ML-r2SCAN with HSE06's shift gives amorphous silicon zirconium boron yttrium oxynitride (Si<sub>0.53</sub>Zr<sub>0.2</sub>B<sub>0.16</sub>Y<sub>0.11</sub>O<sub>1.221</sub>N<sub>0.429</sub>) (remark: a learned potential made the glass; this method failed a lab check) a predicted Tauc band gap of 4.27 eV. ML-r2SCAN with HSE06's shift predicts that a-Te<sub>0.66</sub>Ga<sub>0.34</sub> (remark: a learned potential made the glass; this method failed a lab check) has a predicted Tauc band gap of 0.85 eV. ML-r2SCAN with HSE06's shift gives a-Se<sub>0.65</sub>Te<sub>0.25</sub>Ge<sub>0.1</sub> (remark: a learned potential made the glass; this method failed a lab check) a predicted Tauc band gap of 1.08 eV. ML-r2SCAN with HSE06's shift gives a-Sb<sub>0.45</sub>Te<sub>0.28</sub>Se<sub>0.27</sub> (remark: a learned potential made the glass; this method failed a lab check) a predicted Tauc band gap of 0.79 eV. ML-r2SCAN with HSE06's shift predicts that a-Si<sub>0.42</sub>Na<sub>0.33</sub>Ca<sub>0.15</sub>La<sub>0.1</sub>O<sub>1.3</sub> (remark: a learned potential made the glass; this method failed a lab check) has a predicted Tauc band gap of 5.99 eV. ML-r2SCAN with HSE06's shift gives amorphous S20Ge10Se70 (remark: a learned potential made the glass; this method failed a lab check) a predicted Tauc band gap of 1.73 eV. ML-r2SCAN with HSE06's shift gives a-Mg<sub>0.74</sub>Y<sub>0.19</sub>B<sub>0.07</sub>O<sub>1.13</sub> (remark: a learned potential made the glass; this method failed a lab check) a predicted Tauc band gap of 4.78 eV. ML-r2SCAN with HSE06's shift gives amorphous Pd52Mg20Zr18Si10 oxide (remark: a learned potential made the glass; this method failed a lab check) a predicted Tauc band gap of 3.52 eV.